A fitted model's guesses for possibly hypothetical materials

- FrPb2F5 (space group I4/mmm): ML-r2SCAN shifted to the HSE06 gap with spin–orbit coupling RI at 589 nm (polarization ⊥ c) 1.88
- Ba7Cu3H17 (space group P31c): ML-r2SCAN shifted to the HSE06 gap RI at 589 nm (polarization ⊥ c) 2.23
- BaRa2WO6 (space group R-3): ML-r2SCAN shifted to the HSE06 gap RI at 589 nm (polarization ⊥ c) 2.09
- MgLu₂GeO₆ (space group #146): ML-r2SCAN shifted to the HSE06 gap with spin–orbit coupling RI at 589 nm (polarization ⊥ c) 1.97
- Ca₂MgGd₂O₆ (space group #166): ML-r2SCAN shifted to the HSE06 gap RI at 589 nm (polarization ⊥ c) 1.93
- PtSrTeO₆ (space group #163): ML-r2SCAN shifted to the HSE06 gap RI at 589 nm (polarization ⊥ c) 2.11
- In₂RhNaTe₄ (space group #82): ML-r2SCAN+rVV10 shifted to the HSE06 gap RI at 589 nm (polarization ⊥ c) 3.18
- Sn₂RbK₂Br₇ (space group #139): ML-r2SCAN+rVV10 shifted to the HSE06 gap RI at 589 nm (polarization ⊥ c) 2.55
- ordered Na₀.₅K₂.₅As (space group #113): ML-r2SCAN+rVV10 shifted to the HSE06 gap RI at 589 nm (polarization ⊥ c) 2.98
- Sc3SeCl7 (space group P3m1): ML-r2SCAN+rVV10 shifted to the HSE06 gap RI at 589 nm (polarization ⊥ c) 2.09
- OsCoTl₂O₆ (space group #148): ML-r2SCAN shifted to the HSE06 gap RI at 589 nm (polarization ⊥ c) 3.49
- PbMgBi₂O₆ (space group #146): ML-r2SCAN shifted to the HSE06 gap RI at 589 nm (polarization ⊥ c) 2.48
- InPO₄ (space group #88): ML-r2SCAN shifted to the HSE06 gap RI at 589 nm (polarization ⊥ c) 1.83
- scheelite-type PrAsO₄: ML-r2SCAN shifted to the HSE06 gap RI at 589 nm (polarization ⊥ c) 1.90
- Ta₂La₃N₅O₂ (space group #139): ML-r2SCAN shifted to the HSE06 gap RI at 589 nm (polarization ⊥ c) 3.21
- Bi₃CeK₃Se₈ (space group #166): ML-r2SCAN+rVV10 shifted to the HSE06 gap RI at 589 nm (polarization ⊥ c) 3.35
- SrKSb₃O₉ (space group #188): ML-r2SCAN shifted to the HSE06 gap RI at 589 nm (polarization ⊥ c) 1.78
- CsAt2 (space group I4/mmm): ML-r2SCAN+rVV10 shifted to the HSE06 gap RI at 589 nm (polarization ⊥ c) 2.22
- aleksite (Bi₂PbTe₂S₂): ML-r2SCAN+rVV10 shifted to the HSE06 gap RI at 589 nm (polarization ⊥ c) 5.86
- TiPaI₆ (space group #162): ML-r2SCAN+rVV10 shifted to the HSE06 gap RI at 589 nm (polarization ⊥ c) 2.17
- Ag₃K₂CsP₂ (space group #166): ML-r2SCAN+rVV10 shifted to the HSE06 gap RI at 589 nm (polarization ⊥ c) 3.46
- ReLaRb₂N₄ (space group #82): ML-r2SCAN shifted to the HSE06 gap RI at 589 nm (polarization ⊥ c) 2.44
- BiAlRh₂Ti₂ (space group #122): ML-r2SCAN shifted to the HSE06 gap RI at 589 nm (polarization ⊥ c) 6.07
- LiSi₃AgCO₇ (space group #160): ML-r2SCAN shifted to the HSE06 gap RI at 589 nm (polarization ⊥ c) 1.64
- FeNiAgF₆ (space group #102): ML-r2SCAN+U shifted to the HSE06 gap RI at 589 nm (polarization ⊥ c) 1.73
- GaMg₃SrS₄ (space group #154): ML-r2SCAN shifted to the HSE06 gap RI at 589 nm (polarization ⊥ c) 2.42
- Sr3YbRhO6 (space group R-3c): ML-r2SCAN shifted to the HSE06 gap RI at 589 nm (polarization ⊥ c) 1.99
- Sc₃SBr₄Cl₃ (space group #156): ML-r2SCAN+rVV10 shifted to the HSE06 gap RI at 589 nm (polarization ⊥ c) 2.15
- CrLiK₂Br₆ (space group #164): ML-r2SCAN+U+rVV10 shifted to the HSE06 gap RI at 589 nm (polarization ⊥ c) 1.93
- MoInBiO₆ (space group #163): ML-r2SCAN shifted to the HSE06 gap RI at 589 nm (polarization ⊥ c) 2.84
- Sr3(PO4)2 (space group R-3m): ML-r2SCAN shifted to the HSE06 gap RI at 589 nm (polarization ⊥ c) 1.72
- Li2MgPtTi2O8 (space group P43212): ML-r2SCAN shifted to the HSE06 gap RI at 589 nm (polarization ⊥ c) 2.20